Estimates for ideal, clean interfaces

compound	method	remark	result
Pm-3m CuAu3(111) on P6/mmm YSi2(10-10)	ML-estimated r2SCAN+rVV10	-	work of interfacial separation 2.2 J/m²
P63/mmc La(0001) on Pm-3m LaSn3(111)	ML-estimated r2SCAN+rVV10	-	work of interfacial separation 1.92 J/m²
orthorhombic TiSi (001)/cubic Ni (111)	ML-estimated r2SCAN+rVV10	-	work of interfacial separation 3.76 J/m²
orthorhombic Cr3C (010)/tetragonal Sn (100)	ML-estimated r2SCAN+rVV10	-	work of interfacial separation 3.56 J/m²
Bi (0001) on BaF2 (110) (fluorite type)	ML-estimated r2SCAN+rVV10	this method failed a lab check: a work of adhesion's change between two substrates	work of separation (WoS) 0.2 J/m²
cubic HoTl (111)/cubic CoAl (111)	ML-estimated r2SCAN+rVV10	-	work of interfacial separation 3.45 J/m²
orthorhombic Nb2B3 (010)/orthorhombic Zr2Se (100)	ML-estimated r2SCAN+rVV10	-	work of interfacial separation 2.59 J/m²
orthorhombic Ni2Si (001)/tetragonal Sn (100)	ML-estimated r2SCAN+rVV10	-	work of interfacial separation 2.42 J/m²
P63/mmc Ru(10-11) on P4/mmm TiAl(101)	ML-estimated r2SCAN+rVV10	-	work of interfacial separation 5.66 J/m²
P63/mmc Zr(0001) on F-43m CuBr(110)	ML-estimated r2SCAN+rVV10	this method failed a lab check: work of separation	work of interfacial separation 2.38 J/m²
hexagonal BaAgP (0001)/orthorhombic KAuO2 (001)	ML-estimated r2SCAN+rVV10	-	work of interfacial separation 0.13 J/m²
hexagonal Na3P (0001)/rhombohedral BaTiF6 (11-20)	ML-estimated r2SCAN+rVV10	-	work of interfacial separation 0.54 J/m²
trigonal Co2AlSi2 (0001)/cubic Ag (111)	ML-estimated r2SCAN+rVV10	-	work of interfacial separation 2.07 J/m²
orthorhombic V3B4 (112)/trigonal CaZn2As2 (0001)	ML-estimated r2SCAN+rVV10	this method failed a lab check: work of separation	work of interfacial separation 1.88 J/m²
cubic TiC (100)/hexagonal MoC (10-10)	ML-estimated r2SCAN+rVV10	-	work of interfacial separation 3.42 J/m²
cubic GdSb (100)/tetragonal Gd2BiO2 (001)	ML-estimated r2SCAN+rVV10	-	work of interfacial separation 1.46 J/m²
I-42d ZnGeAs2(101) on P212121 KAs(010)	ML-estimated r2SCAN+rVV10	-	work of interfacial separation 0.51 J/m²
F-43m TiNiSn(110) on I-42d CdSnAs2(100)	ML-estimated r2SCAN+rVV10	-	work of interfacial separation 1.86 J/m²
orthorhombic Bi2SiO5 (100)/cubic CdF2 (110)	ML-estimated r2SCAN+rVV10	-	work of interfacial separation 1.26 J/m²
Zr(0001) on NiGe(011) (MnP structure)	ML-estimated r2SCAN+rVV10	this method has passed no lab check, and failed one on pairs that react	work of separation (WoS) 3.75 J/m²
P42/mnm MoO2(001) on R-3 SbI3(01-12)	ML-estimated r2SCAN+rVV10	this method failed a lab check: work of separation	work of interfacial separation 0.73 J/m²
hexagonal TaSi2 (0001)/tetragonal TiAl (001)	ML-estimated r2SCAN+rVV10	-	work of interfacial separation 4.93 J/m²
cubic Ni3Si (100)/tetragonal NbP (001)	ML-estimated r2SCAN+rVV10	-	work of interfacial separation 5.22 J/m²
orthorhombic ZrSi (001)/orthorhombic ZrSi2 (001)	ML-estimated r2SCAN+rVV10	-	work of interfacial separation 2.6 J/m²